Output of a DFT surrogate for real and hypothetical materials (not first-principles results)

With ML-r²SCAN+rVV10 with HSE06 band edges, we obtain for Sb2Se3(101) with a fcc Co(110) overlayer (remark: this method failed a lab check) a barrier height ΦBn of 0.74 eV.
With ML-r²SCAN+rVV10 with HSE06 band edges, we obtain for GeSe(100) with a Mo2N(001) overlayer (remark: this method failed a lab check) a barrier height ΦBn of 0.26 eV.
With ML-r²SCAN+rVV10 with HSE06 band edges, we obtain for Bi2O2Se(112) with a Co2FeAl(111) overlayer (remark: this method failed a lab check) a barrier height ΦBn of -0.56 eV.
With ML-r²SCAN+rVV10 with HSE06 band edges, we obtain for MgBr2(0001) with a cubic TaN(100) overlayer (remark: this method failed a lab check) a barrier height ΦBn of 0.26 eV.
With ML-r²SCAN+rVV10 with HSE06 band edges, we obtain for AlGaAs2(100) [zincblende (110)] with a hexagonal C(0001) overlayer (remark: this method failed a lab check) a barrier height ΦBn of 0.84 eV.
Calculations on AlInP2(100) [zincblende (110)] with a NdZn(100) overlayer with ML-r²SCAN+rVV10 with HSE06 band edges (remark: this method failed a lab check; 4f levels left out) yield a barrier height ΦBn of 0.89 eV.
With ML-r²SCAN+rVV10 with HSE06 band edges, we obtain for Lu2Si2O7(010) with a BaNb4O6(001) overlayer (remark: this method failed a lab check) a barrier height ΦBn of 2.70 eV.
With ML-r²SCAN+rVV10 with HSE06 band edges, we obtain for GdTaO4(11-1) with a MgCu2(110) overlayer (remark: this method failed a lab check; 4f levels left out) a barrier height ΦBn of 1.03 eV.
Calculations on SrS(100) with a WN(10-10) overlayer with ML-r²SCAN+rVV10 with HSE06 band edges (remark: this method failed a lab check) yield a barrier height ΦBn of 2.28 eV.
Calculations on Pnnm CuSe2(101) on I-42m Cu2HgSiTe4(001) with ML-r²SCAN+rVV10 with HSE06 band edges (remark: this method failed a lab check) yield a barrier height ΦBn of 0.55 eV.
Calculations on BaCu2O2(001) with a Co2Si(100) overlayer, lattice match 2 with ML-r²SCAN+rVV10 with HSE06 band edges (remark: this method failed a lab check) yield a barrier height ΦBn of 0.87 eV.
Calculations on HgCdTe2(100) [zincblende (110)] with a Pb(111) overlayer with ML-r²SCAN+rVV10 with HSE06 band edges (remark: this method failed a lab check) yield a barrier height ΦBn of -0.13 eV.
With ML-r²SCAN+rVV10 with HSE06 band edges, we obtain for Cu3TaSe4(100) with an Al(111) overlayer (remark: this method failed a lab check) a barrier height ΦBn of 0.83 eV.
Calculations on ZnGa2O4(110) with a TaSi2(10-10) overlayer with ML-r²SCAN+rVV10 with HSE06 band edges (remark: this method failed a lab check) yield a barrier height ΦBn of 0.59 eV.
With ML-r²SCAN+rVV10 with HSE06 band edges, we obtain for CaGa4O7(100) with a Sm(0001) overlayer (remark: this method failed a lab check; 4f levels left out) a barrier height ΦBn of 0.18 eV.
With ML-r²SCAN+rVV10 with HSE06 band edges, we obtain for HfS2(0001) with an YB2(10-11) overlayer (remark: this method failed a lab check) a barrier height ΦBn of 0.24 eV.